{"compound": "Ba2AgP", "space_group": "R3m", "method": "ML-r²SCAN and r²SCAN+rVV10", "static dielectric constant": 18.0}
{"compound": "SrHgSnSe4", "space_group": "Ama2", "method": "ML-r²SCAN and r²SCAN+rVV10", "static dielectric constant": 13.4}
{"compound": "magnesium orthosilicate (Mg2SiO4)", "space_group": "Fd-3m", "method": "ML-r²SCAN0", "static dielectric constant": 7.3}
{"compound": "HfP2Se7", "space_group": "C2/c", "method": "ML-r²SCAN and r²SCAN+rVV10", "static dielectric constant": 9.5}